Surrogate-model predictions

We ran ML-predicted r2SCAN+rVV10 on Fm-3m Co2FeAl(100) on I4/mmm Sr3Ti2O7(001) (remark: this method failed a lab check: work of separation) and found that its work of separation is 0.9 J/m2.